Machine-learning estimates, not calculations

1. I4/mcm Ta2B(101) on Im-3m W(110): surrogate r²SCAN+rVV10 work of separation 5.02 J/m²
2. TaSb2(10-1)/CaAg(111) interface: surrogate r²SCAN+rVV10 work of separation 1.86 J/m²
3. ZrNi3(0001)/MgB9N(0001) interface: surrogate r²SCAN+rVV10 (remark: this method failed a lab check: work of separation) work of separation 4.99 J/m²
4. NdPt2(110)/NbAu2(10-10) interface: surrogate r²SCAN+rVV10 work of separation 4.05 J/m²
5. F-43m BeSe(110) on Immm RbO(011): surrogate r²SCAN+rVV10 work of separation 0.32 J/m²
6. YF3(111) covered by CuPd(110): surrogate r²SCAN+rVV10 (remark: this method failed a lab check: a work of adhesion's change between two substrates) work of separation 0.59 J/m²
7. TiTc(110)/LaZn(110) interface: surrogate r²SCAN+rVV10 work of separation 2.96 J/m²
8. Nb5Si3(110)/AgScSe2(10-12) interface: surrogate r²SCAN+rVV10 (remark: this method failed a lab check: work of separation) work of separation 2.34 J/m²
9. RuO2(100)/Sb(0001) interface: surrogate r²SCAN+rVV10 work of separation 0.62 J/m²
10. GdGaO3(100)/ZnO(10-10) interface: surrogate r²SCAN+rVV10 work of separation 1.96 J/m²
11. TaIr3(100)/NbGa3(101) interface: surrogate r²SCAN+rVV10 work of separation 4.43 J/m²
12. NiSb(10-11)/KErTe2(11-20) interface: surrogate r²SCAN+rVV10 (remark: this method failed a lab check: work of separation) work of separation 1.11 J/m²
13. PtSn2(111)/Sm2O2Te(103) interface: surrogate r²SCAN+rVV10 (remark: this method failed a lab check: work of separation) work of separation 0.71 J/m²
14. Ti2N(111) covered by Zn(0001): surrogate r²SCAN+rVV10 (remark: this method has passed no lab check, and failed one on pairs that react) work of separation 2.02 J/m²
15. Mg2NF(001)/LaCuO2(01-12) interface: surrogate r²SCAN+rVV10 work of separation 0.96 J/m²
16. YGa2(10-11)/CrB(111) interface: surrogate r²SCAN+rVV10 work of separation 2.77 J/m²
17. RbAlF4(001)/CaMg2As2(0001) interface: surrogate r²SCAN+rVV10 work of separation 0.22 J/m²
18. NbRh3(111)/TiH2(101) interface: surrogate r²SCAN+rVV10 work of separation 3.43 J/m²
19. LaCu2(0001)/Cs2TeCl6(111) interface: surrogate r²SCAN+rVV10 (remark: this method failed a lab check: work of separation) work of separation 2.23 J/m²
20. Os(0001) on Ru-ended RuSi(111) (caesium chloride structure): surrogate r²SCAN+rVV10 (remark: this method has passed no lab check, and failed one on pairs that react) work of separation 4.3 J/m²
21. P42/mnm MgF2(110) on F-43m LiZnN(110): surrogate r²SCAN+rVV10 work of separation 0.57 J/m²
22. Fm-3m Co2MnSi(211) on Pm-3m ScPd3(100): surrogate r²SCAN+rVV10 work of separation 3.76 J/m²
23. I-42d CuBSe2(110) on R-3m BaTiF6(01-12): surrogate r²SCAN+rVV10 work of separation 0.28 J/m²
24. Rb2SnCl6(111)/V2O5(001) interface: surrogate r²SCAN+rVV10 work of separation 0.2 J/m²